Machine-learning estimates, not calculations

When Sn on the Ge sublattice paired with a vacancy on the O sublattice at nearest-neighbour distance in quartz-type GeO2 is calculated with ML-HSE06, the binding energy of the +2 complex is 0.28 eV. We ran ML-predicted HSE06 on the Li_i defect as a nearest neighbour of Sb at a site normally held by Si in diamond cubic Si (Fd-3m) and found that its binding energy (attraction positive) for Sb_Si(+1) + Li_i(+1) + 2 e⁻ → Sb_Si–Li_i(0) is -0.1 eV. When Lu on Hf's site next to interstitial Co in o-HfO2 (Pca21) is calculated with ML-estimated HSE06, the E_B (neutral) is 4.18 eV. We ran estimated HSE06 on the Mn_Si-H_i pair in β-Si3N4 and found that its energy gain upon Mn_Si(-2) + H_i(+1) → Mn_Si–H_i(-1) is 2.21 eV. We ran ML-HSE06 on As on Ge's site next to interstitial Cr in α-Ge and found that its binding energy associated with As_Ge(+1) + Cr_i(0) + e⁻ → As_Ge–Cr_i(0) is 0.26 eV. When N at an interstitial site paired with the C-on-Ga substitution at nearest-neighbour distance in β-Ga2O3 is calculated with ML-HSE06, the energy released by the reaction C_Ga(+1) + N_i(+1) → C_Ga–N_i(+2) is 1.36 eV. When the nearest-neighbour pair of the Mg-on-Y substitution and the Cl-on-O substitution in C-type Y2O3 is calculated with estimated HSE06, the binding energy of the +3 complex is 1.05 eV. When a complex of Br substituting for N and O substituting for N in hexagonal GaN is calculated with surrogate HSE06, the binding energy (Fermi level at mid-gap) is -0.77 eV. When the Be_Si-S_O complex in α-quartz SiO2 is calculated with surrogate HSE06, the binding energy of the +1 complex is 5.01 eV. We ran ML-HSE06 on an extra, interstitial Li atom beside N in place of one O atom in bixbyite In2O3 (Ia-3) and found that its E_B (neutral) is 1.19 eV. When the first-neighbour pair formed by one Ti atom in place of a host Ga atom and Ti occupying one Ga site in zinc-blende GaAs (F-43m) is calculated with ML-predicted HSE06, the binding energy for Ti_Ga(+1) + Ti_Ga(+1) → Ti_Ga–Ti_Ga(+2) is -0.26 eV. When I on C's site next to S on C's site in 4H-SiC is calculated with surrogate HSE06, the defect-pair binding energy for I_C(-1) + S_C(0) → I_C–S_C(-1) is 0.39 eV. When the Nb-on-Zr substitution adjacent to the In_Zr substitutional defect in monoclinic ZrO2 (P21/c) is calculated with estimated HSE06, the binding energy (positive if they attract) (In_Zr(-1) + Nb_Zr(+1) → In_Zr–Nb_Zr(0)) is 0.31 eV. We ran estimated HSE06 on the Ba_Ca-P_F pair in fluorite CaF2 and found that its energy released by the reaction Ba_Ca(0) + P_F(+1) → Ba_Ca–P_F(+1) is 0.65 eV. When Zr on Si's site next to interstitial Ni in hafnon, HfSiO4 is calculated with surrogate HSE06, the fixed-charge binding energy (q = +1) is 0.3 eV. When fluorine at an arsenic site next to interstitial hydrogen in zinc-blende AlAs is calculated with ML-predicted HSE06, the binding energy of the neutral pair is 2.25 eV.